Properties predicted by machine learning for materials that may not exist (not simulated directly).

| Compound | Functional | Remark | Result |
|---|---|---|---|
| β-Al0.75In0.25GaO3/β-Al0.5Ga1.5O3 on β-Al1.25Ga0.75O3(010) | an ML model of a dielectric-dependent hybrid with spin–orbit coupling | this method failed a lab check | barrier height for electrons going from β-Al₀.₇₅In₀.₂₅GaO₃ to β-Al₀.₅Ga₁.₅O₃ 0.03 eV |
| KTaO₃/BaₓPb₁₋ₓHfO₃ (x = 0.5) on SrTiO₃(001) | an ML model of a dielectric-dependent hybrid with spin–orbit coupling | this method failed a lab check | barrier height for electrons going from KTaO₃ to Ba₀.₅Pb₀.₅HfO₃ 0.84 eV |
| KNbO₃/BaₓSr₁₋ₓTiO₃ (x = 0.5) on YLuO₃(001) | an ML model of a dielectric-dependent hybrid with spin–orbit coupling | this method failed a lab check | barrier height for electrons going from KNbO₃ to Ba₀.₅Sr₀.₅TiO₃ 0.49 eV |
| SrZrO₃/AgTaₓSb₁₋ₓO₃ (x = 0.25) on SrTiO₃(001) | an ML model of a dielectric-dependent hybrid with spin–orbit coupling | this method failed a lab check | barrier height for electrons going from SrZrO₃ to AgTa₀.₂₅Sb₀.₇₅O₃ -2.89 eV |
| KₓAg₁₋ₓNbO₃ (x = 0.5)/SrHfO₃ on PbHf₀.₇₅Ti₀.₂₅O₃(001) | an ML model of a dielectric-dependent hybrid with spin–orbit coupling | this method failed a lab check | barrier height for electrons going from K₀.₅Ag₀.₅NbO₃ to SrHfO₃ 2.92 eV |
| β-Al1.5In0.5O3/β-Al1.5Ga0.5O3 on β-Ga2O3(−201) | an ML model of a dielectric-dependent hybrid with spin–orbit coupling | this method failed a lab check | barrier height for electrons going from β-Al₁.₅In₀.₅O₃ to β-Al₁.₅Ga₀.₅O₃ 0.19 eV |
| YₓBi₁₋ₓInO₃ (x = 0.5)/CaHfO₃ on GdScO₃(001) | an ML model of a dielectric-dependent hybrid with spin–orbit coupling | this method failed a lab check | barrier height for electrons going from Y₀.₅Bi₀.₅InO₃ to CaHfO₃ 1.28 eV |
| PbSnO₃/BaTiO₃ on Ba₀.₅Pb₀.₅TiO₃(001) | an ML model of a dielectric-dependent hybrid with spin–orbit coupling | this method failed a lab check | barrier height for electrons going from PbSnO₃ to BaTiO₃ -0.21 eV |
| AgSbO₃/SrZrO₃ on LaAl₀.₇₅Sc₀.₂₅O₃(001) | an ML model of a dielectric-dependent hybrid with spin–orbit coupling | this method failed a lab check | barrier height for electrons going from AgSbO₃ to SrZrO₃ 3.73 eV |
| β-(AlₓGa₁₋ₓ)₂O₃ (x = 0.375)/β-Al₁.₂₅In₀.₂₅Ga₀.₅O₃ on β-Al₁.₂₅In₀.₅Ga₀.₂₅O₃(001) | an ML model of a dielectric-dependent hybrid with spin–orbit coupling | this method failed a lab check | barrier height for electrons going from β-Al₀.₇₅Ga₁.₂₅O₃ to β-Al₁.₂₅In₀.₂₅Ga₀.₅O₃ 0.04 eV |
| BaTiO₃/LaₓY₁₋ₓScO₃ (x = 0.5) on NaTa₀.₂₅Nb₀.₇₅O₃(001) | an ML model of a dielectric-dependent hybrid with spin–orbit coupling | this method failed a lab check | barrier height for electrons going from BaTiO₃ to La₀.₅Y₀.₅ScO₃ 2.95 eV |
| β-AlGaO₃/β-(InₓGa₁₋ₓ)₂O₃ (x = 0.125) on β-Al₀.₂₅Ga₁.₇₅O₃(−201) | an ML model of a dielectric-dependent hybrid with spin–orbit coupling | this method failed a lab check | barrier height for electrons going from β-AlGaO₃ to β-In₀.₂₅Ga₁.₇₅O₃ -0.93 eV |
| SrZrₓSn₁₋ₓO₃ (x = 0.75)/YScO₃ on SrZr₀.₇₅Sn₀.₂₅O₃(001) | an ML model of a dielectric-dependent hybrid with spin–orbit coupling | this method failed a lab check | barrier height for electrons going from SrZr₀.₇₅Sn₀.₂₅O₃ to YScO₃ 0.64 eV |
| β-(AlₓGa₁₋ₓ)₂O₃ (x = 0.375)/β-(AlₓGa₁₋ₓ)₂O₃ (x = 0.75) on β-Ga₂O₃(001) | an ML model of a dielectric-dependent hybrid with spin–orbit coupling | this method failed a lab check | barrier height for electrons going from β-Al₀.₇₅Ga₁.₂₅O₃ to β-Al₁.₅Ga₀.₅O₃ 0.64 eV |
| β-(InₓGa₁₋ₓ)₂O₃ (x = 0.25)/β-AlGaO₃ on β-In₀.₂₅Ga₁.₇₅O₃(001) | an ML model of a dielectric-dependent hybrid with spin–orbit coupling | this method failed a lab check | barrier height for electrons going from β-In₀.₅Ga₁.₅O₃ to β-AlGaO₃ 1.08 eV |
| PbTiO₃/K₀.₅Ag₀.₅Ta₀.₅Sb₀.₅O₃ on SrTiO₃(001) | an ML model of a dielectric-dependent hybrid with spin–orbit coupling | this method failed a lab check | barrier height for electrons going from PbTiO₃ to K₀.₅Ag₀.₅Ta₀.₅Sb₀.₅O₃ 1.15 eV |
| LaₓBi₁₋ₓLuO₃ (x = 0.5)/NaₓAg₁₋ₓTaO₃ (x = 0.5) on BaSn₀.₅Ge₀.₅O₃(001) | an ML model of a dielectric-dependent hybrid with spin–orbit coupling | this method failed a lab check | barrier height for electrons going from La₀.₅Bi₀.₅LuO₃ to Na₀.₅Ag₀.₅TaO₃ -0.98 eV |
| Ba₀.₅Ca₀.₅Sn₀.₅Ti₀.₅O₃/KNbO₃ on BaSnO₃(001) | an ML model of a dielectric-dependent hybrid with spin–orbit coupling | this method failed a lab check | barrier height for electrons going from Ba₀.₅Ca₀.₅Sn₀.₅Ti₀.₅O₃ to KNbO₃ -1.45 eV |
| K₀.₅Na₀.₅Ta₀.₂₅Nb₀.₇₅O₃/SrₓCa₁₋ₓHfO₃ (x = 0.5) on CaTiO₃(001) | an ML model of a dielectric-dependent hybrid with spin–orbit coupling | this method failed a lab check | barrier height for electrons going from K₀.₅Na₀.₅Ta₀.₂₅Nb₀.₇₅O₃ to Sr₀.₅Ca₀.₅HfO₃ 2.96 eV |
| Ba0.5Ca0.5Sn0.5Ti0.5O3/PbHf0.25Ti0.75O3 on YScO3(001) | an ML model of a dielectric-dependent hybrid with spin–orbit coupling | this method failed a lab check | barrier height for electrons going from Ba₀.₅Ca₀.₅Sn₀.₅Ti₀.₅O₃ to PbHf₀.₂₅Ti₀.₇₅O₃ -1.17 eV |
| β-(InₓGa₁₋ₓ)₂O₃ (x = 0.125)/β-AlGaO₃ on β-Al₀.₅Ga₁.₅O₃(001) | an ML model of a dielectric-dependent hybrid with spin–orbit coupling | this method failed a lab check | barrier height for electrons going from β-In₀.₂₅Ga₁.₇₅O₃ to β-AlGaO₃ 1.14 eV |
| NaTaO₃/LaScₓLu₁₋ₓO₃ (x = 0.5) on KTaO₃(001) | an ML model of a dielectric-dependent hybrid with spin–orbit coupling | this method failed a lab check | barrier height for electrons going from NaTaO₃ to LaSc₀.₅Lu₀.₅O₃ 2.69 eV |
| LaScO₃/SrHfO₃ on BaTiO₃(001) | an ML model of a dielectric-dependent hybrid with spin–orbit coupling | this method failed a lab check | barrier height for electrons going from LaScO₃ to SrHfO₃ -0.39 eV |
| β-(AlₓGa₁₋ₓ)₂O₃ (x = 0.375)/β-AlₓIn₁₋ₓGaO₃ (x = 0.5) on β-In₂O₃(−201) | an ML model of a dielectric-dependent hybrid with spin–orbit coupling | this method failed a lab check | barrier height for electrons going from β-Al₀.₇₅Ga₁.₂₅O₃ to β-Al₀.₅In₀.₅GaO₃ -0.24 eV |